These calculated values have been blurred a little, so none is exact.

Next is C on N's site next to Mn on Ga's site in wurtzite GaN (P63mc), where approximate r2SCAN meta-GGA puts the E(-1/-2) - E_VBM at 2.21 eV.
Approximate r2SCAN meta-GGA puts the E(+1/0) - E_VBM for Hf on La's site next to a vacancy of La in hexagonal La2O3 (P-3m1) at about 1.1 eV.
The approximate r2SCAN meta-GGA functional places the E(+2/0) - E_VBM for Al on Zn's site next to interstitial H in zinc-blende ZnSe (F-43m) at about 0.47 eV.
Based on approximate r2SCAN meta-GGA, the E(+2/0) - E_VBM for the Zn–vacancy complex (Zn_Ga–V_As) in CuAu-I ordered In0.5Ga0.5As (P-4m2, tetragonal, modeled as an ordered alloy) is estimated at about 0.03 eV.
According to approximate PBE0, the E(+2/+1) - E_VBM for the C–Mg complex (C_O–Mg_Hf) in ferroelectric orthorhombic hafnium oxide equals 4.46 eV.
What does approximate r2SCAN meta-GGA give for the E(0/-3) - E_VBM of P on Si's site next to a vacancy of Si in ZrSiO4 (I41/amd) (remark: P_Si–v_Si can rearrange into a lower defect)? 1.8 eV.
Q: What is the approximate HSE06 hybrid DFT E(+1/0) - E_VBM for the B–H complex (B_C–H_i) in 4H-silicon carbide (P63mc, hexagonal) (remark: at or just beyond a band edge in HSE06)? A: about -0.07 eV.
Estimated E(+1/0) - E_VBM for the Sc–Y complex (Sc_Hf–Y_Hf) in baddeleyite-type hafnium oxide (remark: the host may rearrange around Sc_Hf–Y_Hf(+1)) (approximate PBE0): 0.82 eV.
For substitutional Mg (Mg_C) in cubic diamond (carbon), we find the approximate r2SCAN meta-GGA E(+1/0) - E_VBM to be about 1.26 eV.
With approximate r2SCAN meta-GGA, the E(+1/0) - E_VBM for the Mg–Si complex (Mg_Hf–Si_Hf) in monoclinic hafnium oxide (P21/c, monoclinic) (remark: the host may rearrange around Mg_Hf–Si_Hf(+1); a lower state of Mg_Hf–Si_Hf(+1) may be missing; the host may rearrange around Mg_Hf–Si_Hf(0)) is 0.02 eV.
The approximate HSE06 hybrid DFT data give the E(-2/-3) - E_VBM for an Al vacancy (V_Al) in α-alumina (R-3c, rhombohedral) (remark: v_Al can rearrange into a lower defect) as about 2.2 eV.
Entry for the Ga–O complex (Ga_Si–O_C) in 4H-silicon carbide: approximate HSE06 hybrid DFT E(0/-1) - E_VBM = 3.09 eV.
For the Y–vacancy complex (Y_Al–V_Al) in aluminum nitride (remark: Y_Al–v_Al(+1) can rearrange into a lower defect; Y_Al–v_Al can rearrange into a lower defect; the host may rearrange around Y_Al–v_Al(+1)), we find the approximate HSE06 hybrid DFT E(+1/0) - E_VBM to be about 1.12 eV.
Estimated E(0/-2) - E_VBM for Si on C's site next to Si on C's site in C (Fd-3m) (approximate r2SCAN meta-GGA): about 5.1 eV.
Here the E(-1/-3) - E_VBM for the La–Sr complex (La_Hf–Sr_Hf) in monoclinic hafnium oxide (remark: the host may rearrange around La_Hf–Sr_Hf(-1)) is given by approximate PBE0 as 2.15 eV.
The approximate HSE06 hybrid DFT number for the E(-1/-2) - E_VBM of the Sc–vacancy complex (Sc_Hf–V_O) in ordered Hf0.5Zr0.5O2 (Pc, monoclinic, modeled as an ordered alloy) is about 5.2 eV.
As for the Hf–Li complex (Hf_In–Li_Zn) in IGZO (P2/m, monoclinic, modeled as an ordered alloy), the E(+1/0) - E_VBM with approximate HSE06 hybrid DFT comes out at about 0.36 eV.
